Task: estimate the ML-r²SCAN+rVV10 with HSE06 band edges result for a F-43m AlSb (110)/R-3m RbHoS₂ (10-14) stack (remark: 4f levels left out).
Answer: conduction offset (film less substrate) 0.00 eV

Q: What does ML-r²SCAN+rVV10 with HSE06 band edges give for a P3₁21 AlAsO₄ (0001)/P-42₁m BaS₃ (101) stack?
A: The conduction offset (film less substrate) is 0.36 eV.

Task: estimate the ML-r²SCAN+rVV10 with HSE06 band edges result for a Fddd RuAl₂ (101)/P6₃mc CdBr₂ (0001) [4H polytype] stack.
Answer: conduction offset (film less substrate) 0.49 eV

Q: What does ML-r²SCAN+rVV10 with HSE06 band edges give for a Pa-3 RuTe₂ (111)/Pn-3m SiC₂N₄ (100) stack, coincidence cell 2?
A: The conduction offset (film less substrate) is -3.52 eV.

Task: estimate the ML-r²SCAN+rVV10 with HSE06 band edges result for a Fm-3m BaTe (100)/F-43m GaAs (110) stack.
Answer: conduction offset (film less substrate) 0.30 eV

Task: estimate the ML-r²SCAN+rVV10 with HSE06 band edges result for Fm-3m LuN(100) on Amm2 BaTiO3(100).
Answer: conduction offset (film less substrate) -0.39 eV

Q: What does ML-r²SCAN+rVV10 with HSE06 band edges give for a Pm-3m RbCaF₃ (100)/Cmc2₁ Al₄CO₄ (110) stack?
A: The conduction offset (film less substrate) is 0.24 eV.

Q: What does ML-r²SCAN+rVV10 with HSE06 band edges give for a R-3m RbSmSe₂ (10-14)/P4/nmm BiOF (001) stack (remark: 4f levels left out)?
A: The conduction offset (film less substrate) is 1.02 eV.

Task: estimate the ML-r²SCAN+rVV10 with HSE06 band edges result for an I4/mmm CaO₂ (001)/P6₃mc CdS (10-10) stack.
Answer: conduction offset (film less substrate) 2.47 eV

Q: What does ML-r²SCAN+rVV10 with HSE06 band edges give for a Pa-3 PtP₂ (110)/R-3m RbLuS₂ (10-11) stack, coincidence cell 2?
A: The conduction offset (film less substrate) is -0.40 eV.

Task: estimate the ML-r²SCAN+rVV10 with HSE06 band edges result for an I4₁/amd YPO₄ (100)/C2/m As₂Te₃ (001) stack.
Answer: conduction offset (film less substrate) 3.66 eV

Task: estimate the ML-r²SCAN+rVV10 with HSE06 band edges result for R3m MoS2(0001) on Fm-3m K2Te(111).
Answer: conduction offset (film less substrate) -2.05 eV

Q: What does ML-r²SCAN+rVV10 with HSE06 band edges give for a P2₁/m HfSe₃ (001)/Fm-3m KBr (100) stack?
A: The conduction offset (film less substrate) is -3.83 eV.

Q: What does ML-r²SCAN+rVV10 with HSE06 band edges give for R-3c PrAlO3(01-12) on R-3m RbDyO2(10-14) (remark: 4f levels left out)?
A: The conduction offset (film less substrate) is 0.81 eV.

Task: estimate the ML-r²SCAN+rVV10 with HSE06 band edges result for a R-3m RbNdS₂ (0001)/R-3m GeSb₂Te₄ (0001) stack (remark: 4f levels left out).
Answer: conduction offset (film less substrate) 3.03 eV

Task: estimate the ML-r²SCAN+rVV10 with HSE06 band edges result for a C2/c GdNbO₄ (110)/Fd-3m Si (111) stack (remark: 4f levels left out).
Answer: conduction offset (film less substrate) 0.68 eV

Q: What does ML-r²SCAN+rVV10 with HSE06 band edges give for a P6₃/mmc WS₂ (0001)/R-3m Al₄C₃ (0001) stack?
A: The conduction offset (film less substrate) is -1.16 eV.

Q: What does ML-r²SCAN+rVV10 with HSE06 band edges give for Fd-3m C(100) on F-43m ZnS(110)?
A: The conduction offset (film less substrate) is 2.85 eV.

Q: What does ML-r²SCAN+rVV10 with HSE06 band edges give for an Amm2 KNbO₃ (010)/C2/m Sb₂AsS₂ (20-1) stack?
A: The conduction offset (film less substrate) is -0.53 eV.

Q: What does ML-r²SCAN+rVV10 with HSE06 band edges give for a F-43m GaAs (110)/P4₂/nmc HfO₂ (001) stack?
A: The conduction offset (film less substrate) is -0.84 eV.

Q: What does ML-r²SCAN+rVV10 with HSE06 band edges give for a Pnma ThS₂ (011)/I-42d CuInSe₂ (110) stack?
A: The conduction offset (film less substrate) is 0.09 eV.

Q: What does ML-r²SCAN+rVV10 with HSE06 band edges give for a Pnma Bi₂S₃ (100)/I-42d AgAlS₂ (101) stack?
A: The conduction offset (film less substrate) is -1.97 eV.

Q: What does ML-r²SCAN+rVV10 with HSE06 band edges give for an I-43d Bi₄Ge₃O₁₂ (100)/P6₃/mmc MoSe₂ (0001) stack?
A: The conduction offset (film less substrate) is 0.99 eV.

Q: What does ML-r²SCAN+rVV10 with HSE06 band edges give for a P4₂/nmc ZrO₂ (101)/P2₁2₁2₁ BaSiO₃ (001) stack?
A: The conduction offset (film less substrate) is -0.43 eV.

Q: What does ML-r²SCAN+rVV10 with HSE06 band edges give for a Pnma SnS (100)/Pbam Bi₂Al₄O₉ (010) stack?
A: The conduction offset (film less substrate) is -0.26 eV.

Q: What does ML-r²SCAN+rVV10 with HSE06 band edges give for a Pmn2₁ Cu₂CdGeS₄ (110)/F-43m InP (100) stack?
A: The conduction offset (film less substrate) is 0.10 eV.

Q: What does ML-r²SCAN+rVV10 with HSE06 band edges give for a F-43m BN (110)/P-43m Cu₃VSe₄ (110) stack?
A: The conduction offset (film less substrate) is 1.68 eV.

Q: What does ML-r²SCAN+rVV10 with HSE06 band edges give for Fm-3m BaSe(100) on Fm-3m PbS(100), fit 2?
A: The conduction offset (film less substrate) is 1.21 eV.

Task: estimate the ML-r²SCAN+rVV10 with HSE06 band edges result for a Pnma Mg₂SiO₄ (101)/Pnna GeAsSe (001) stack.
Answer: conduction offset (film less substrate) 4.08 eV

Q: What does ML-r²SCAN+rVV10 with HSE06 band edges give for a C2/m HgCdO₂ (100)/F-43m InSb (110) stack?
A: The conduction offset (film less substrate) is 0.06 eV.

Q: What does ML-r²SCAN+rVV10 with HSE06 band edges give for a Fm-3m KF (100)/P2/c InTaO₄ (110) stack?
A: The conduction offset (film less substrate) is 1.30 eV.

Q: What does ML-r²SCAN+rVV10 with HSE06 band edges give for C2/c ZnSiO3(110) on R-3m CuInO2(01-12)?
A: The conduction offset (film less substrate) is 1.21 eV.